A fitted model's guesses for real and hypothetical materials.

According to ML-r2SCAN shifted to the HSE06 gap, CuCa14GaO16 [P4/mmm] has a refractive-index anisotropy at 589 nm of 0.0133.